Machine-learning estimates, not calculations

| crystal | symmetry | case | functional | remark | result |
|---|---|---|---|---|---|
| theta-Al2O3 | - | N-S pair (N_{i}–S_{O}) | ML-DFT-HSE06 | shallow levels aren't counted | (+/2+) charge transition level above the VBM 1.38 eV |
| alpha-quartz SiO2 | P3221, trigonal | Re-P pair (Re_{Si}–P_{Si}) | estimated DFT-HSE06 | shallow levels aren't counted | (0/+) charge transition level above the VBM 4.9 eV |